Within ML-r2SCAN meta-GGA, amorphous Sn47Ni33Ta20 oxide (remark: a learned potential made the glass) is found to have a static dielectric constant of 15.2. Within ML-r2SCAN+rVV10, Rh (001) on a TiSi2 (010) (C54 structure) substrate (remark: this method failed a lab check) is found to have a work of separation of 5.19 J/m². hexagonal YAgS2 in P6_3/mmc, No. 194 was studied in ML-HSE06 hybrid DFT, where its estimated band gap equals 3.01 eV. A dilute U solute in Mo in Im-3m was studied in ML-r2SCAN meta-GGA, where its heat of solution from its element equals 0.79 eV.